Output of a DFT surrogate for possibly hypothetical materials (not first-principles results)

## TiNBr (P4/nmm)
ML-DFT (r2SCAN) results
crystal binding energy relative to isolated atoms: 5.22 eV per atom

## ZnAlCrO4 (Imma)
ML-r2SCAN+U shifted to the HSE06 gap results
predicted absorption onset energy minus bandgap: 0.292 eV

## Ca(111)/LaScO3(010) (orthorhombic perovskite structure) interface
ML-r2SCAN+rVV10 results
equilibrium interface separation deq: 1.19 Å

## LaMg2GaO5 (Pmc21)
ML-DFT (r2SCAN) results
crystallographic density Dx: 5.42 g/cc